Estimates for ideal, clean interfaces

According to ML-r2SCAN+rVV10, C2/m Ni3Sn4(20-1) on Pm-3m RuAl(100) has an ideal work of separation (W_sep) of 3.9 J m-2.
According to ML-r2SCAN+rVV10, P4/nmm Ta2Se(001) on R-3m TlBiS2(10-14) (remark: this method failed a lab check: work of separation) has an ideal work of separation (W_sep) of 0.38 J m-2.
At the ML-r2SCAN+rVV10 level, the TiN(100)/CaCN2(11-20) interface (remark: this method failed a lab check: work of separation) shows an ideal work of separation (W_sep) of 1.07 J m-2.
According to ML-r2SCAN+rVV10, I4/mmm Y2BiO2(103) on P6322 Ni3N(10-11) has an ideal work of separation (W_sep) of 2.31 J m-2.
At the ML-r2SCAN+rVV10 level, the BAs(110)/LaOF(100) interface shows an ideal work of separation (W_sep) of 0.52 J m-2.
At the ML-r2SCAN+rVV10 level, the MnPt(110)/Sr2NBr(10-14) interface (remark: this method failed a lab check: work of separation) shows an ideal work of separation (W_sep) of 1.52 J m-2.
According to ML-r2SCAN+rVV10, the Ni3Sn4(20-1)/V3B4(110) interface has an ideal work of separation (W_sep) of 3.18 J m-2.
At the ML-r2SCAN+rVV10 level, P42/mnm IrO2(110) on Pm-3m LaMg(100) shows an ideal work of separation (W_sep) of 4.85 J m-2.
According to ML-r2SCAN+rVV10, Fddd TiSi2(010) on P63/mmc Sr(10-10) has an ideal work of separation (W_sep) of 1.88 J m-2.
According to ML-r2SCAN+rVV10, the Cs2S(001)/KHoS2(10-14) interface has an ideal work of separation (W_sep) of 0.43 J m-2.
According to ML-r2SCAN+rVV10, CoAl(110) on top of Si-terminated W5Si3(110) (remark: this method has passed no lab check, and failed one on pairs that react) has a separation work of 3.51 J m-2.
At the ML-r2SCAN+rVV10 level, the Cr3C(001)/RbLuS2(0001) interface (remark: this method failed a lab check: work of separation) shows an ideal work of separation (W_sep) of 0.46 J m-2.
According to ML-r2SCAN+rVV10, the Au(111)/LaH2(111) interface has an ideal work of separation (W_sep) of 2.33 J m-2.
At the ML-r2SCAN+rVV10 level, R-3c Ga2O3(10-11) on P-3m1 SnS2(0001) shows an ideal work of separation (W_sep) of 0.29 J m-2.
According to ML-r2SCAN+rVV10, the Si(100)/WS2(0001) interface has an ideal work of separation (W_sep) of 0.52 J m-2.
According to ML-r2SCAN+rVV10, the MgAl2O4(100)/Cs2S3(010) interface has an ideal work of separation (W_sep) of 0.84 J m-2.
According to ML-r2SCAN+rVV10, the MgAg(110)/Nb(111) interface has an ideal work of separation (W_sep) of 2.55 J m-2.
According to ML-r2SCAN+rVV10, P4/mcc TaTe4(100) on P213 RuGe(100) (remark: this method failed a lab check: work of separation) has an ideal work of separation (W_sep) of 1.3 J m-2.
At the ML-r2SCAN+rVV10 level, the tetragonal MoO2(001)/Ca2ZnN2(001) interface (remark: this method failed a lab check: work of separation) shows an ideal work of separation (W_sep) of 2.15 J m-2.
According to ML-r2SCAN+rVV10, P-31m CdAs2O6(10-12) on Fm-3m NaF(100) has an ideal work of separation (W_sep) of 0.57 J m-2.
According to ML-r2SCAN+rVV10, P212121 ZnO2H2(101) on Fm-3m SrSe(100) has an ideal work of separation (W_sep) of 0.51 J m-2.
According to ML-r2SCAN+rVV10, the YCu5(10-10)/NaTlO2(10-14) interface (remark: this method failed a lab check: work of separation) has an ideal work of separation (W_sep) of 3.53 J m-2.
According to ML-r2SCAN+rVV10, the Sc4C3(110)/K2SnCl6(110) interface has an ideal work of separation (W_sep) of 1.92 J m-2.
According to ML-r2SCAN+rVV10, the NiAl(110)/CaBr2(010) interface (remark: this method failed a lab check: work of separation) has an ideal work of separation (W_sep) of 0.3 J m-2.